# Approximate values from a learned model for real and hypothetical materials (not calculations)

ML-r2SCAN with HSE06 band edges gives NbB on ZnSe(001) (remark: this method failed a lab check) an electron barrier of 1.19 eV.
ML-r2SCAN with HSE06 band edges predicts that BeCo on SiGe(100) (remark: this method failed a lab check) has an electron barrier of 0.68 eV.
ML-r2SCAN with HSE06 band edges gives TaRh3 on BAs(001) (remark: this method failed a lab check) an electron barrier of 1.37 eV.
ML-r2SCAN with HSE06 band edges predicts that ScRh on Si(111) (remark: this method failed a lab check) has an electron barrier of 0.31 eV.
ML-r2SCAN with HSE06 band edges gives PdGa on GaN(000-1) (remark: this method failed a lab check) an electron barrier of 1.54 eV.
ML-r2SCAN with HSE06 band edges predicts that ZrRh₃ on diamond(100) (remark: this method failed a lab check) has an electron barrier of 4.29 eV.
ML-r2SCAN with HSE06 band edges predicts that HfGe on H-terminated diamond(001) (remark: this method failed a lab check) has an electron barrier of 4.77 eV.
ML-r2SCAN with HSE06 band edges predicts that Ti₂Cu₃ on GaP(100) (remark: this method failed a lab check) has an electron barrier of 1.07 eV.
ML-r2SCAN with HSE06 band edges predicts that Zr₃Cu₄Si₂ on InGaP₂(001) (remark: this method failed a lab check) has an electron barrier of 0.75 eV.
ML-r2SCAN with HSE06 band edges predicts that VB2 on Ge(001) (remark: this method failed a lab check) has an electron barrier of 0.60 eV.
ML-r2SCAN with HSE06 band edges gives YGa₆ on 6H-SiC(000-1) (remark: this method failed a lab check) an electron barrier of 2.24 eV.
ML-r2SCAN with HSE06 band edges gives TiZn₂ on 3C-SiC(100) (remark: this method failed a lab check) an electron barrier of 0.28 eV.
ML-r2SCAN with HSE06 band edges predicts that NbN on ZnO(0001) (remark: this method failed a lab check) has an electron barrier of -0.31 eV.
ML-r2SCAN with HSE06 band edges gives VNi₂ on ZnO(0001) (remark: this method failed a lab check) an electron barrier of -0.75 eV.
ML-r2SCAN with HSE06 band edges gives ErAu on Si(100), with segregated N (remark: this method failed a lab check; 4f levels left out) an electron barrier of 0.20 eV.
ML-r2SCAN with HSE06 band edges predicts that LaZn on O-terminated diamond(100) (remark: this method failed a lab check) has an electron barrier of 4.10 eV.
ML-r2SCAN with HSE06 band edges gives SrGe on AlSb(110) (remark: this method failed a lab check) an electron barrier of 0.79 eV.
ML-r2SCAN with HSE06 band edges predicts that ZrNi₃ on InGaP₂(110) (remark: this method failed a lab check) has an electron barrier of 0.75 eV.
ML-r2SCAN with HSE06 band edges gives BaSi on AlN(0001) (remark: this method failed a lab check) an electron barrier of 1.80 eV.
ML-r2SCAN with HSE06 band edges predicts that Ti3Pd5 on InP(110) (remark: this method failed a lab check) has an electron barrier of 0.30 eV.
ML-r2SCAN with HSE06 band edges gives TiAl on AlN(000-1) (remark: this method failed a lab check) an electron barrier of 1.19 eV.
ML-r2SCAN with HSE06 band edges gives VH₂ on SiGe(100) (remark: this method failed a lab check) an electron barrier of 0.62 eV.
ML-r2SCAN with HSE06 band edges predicts that MgB₂ on SiGe(110) (remark: this method failed a lab check) has an electron barrier of 0.71 eV.
ML-r2SCAN with HSE06 band edges predicts that PdCoO₂ on CdZnTe₂(110) (remark: this method failed a lab check) has an electron barrier of 0.88 eV.
ML-r2SCAN with HSE06 band edges gives LuB₂ on c-BN(001) (remark: this method failed a lab check) an electron barrier of 2.92 eV.
ML-r2SCAN with HSE06 band edges predicts that ScRu on GaN(10-10) (remark: this method failed a lab check) has an electron barrier of 0.83 eV.
ML-r2SCAN with HSE06 band edges predicts that LaSn₃ on 4H-SiC(000-1) (remark: this method failed a lab check) has an electron barrier of 2.49 eV.
ML-r2SCAN with HSE06 band edges predicts that MoSi2 on ZnO(10-10) (remark: this method failed a lab check) has an electron barrier of -0.12 eV.
ML-r2SCAN with HSE06 band edges gives ScIn₃ on InGaP₂(110) (remark: this method failed a lab check) an electron barrier of 0.68 eV.
ML-r2SCAN with HSE06 band edges gives NbNi3 on AlGaN2(10-10) (remark: this method failed a lab check) an electron barrier of 1.85 eV.
ML-r2SCAN with HSE06 band edges predicts that LuSi on Ge(110) (remark: this method failed a lab check) has an electron barrier of 0.50 eV.
ML-r2SCAN with HSE06 band edges predicts that NbCrN on CdSe(0001) (remark: this method failed a lab check) has an electron barrier of -0.36 eV.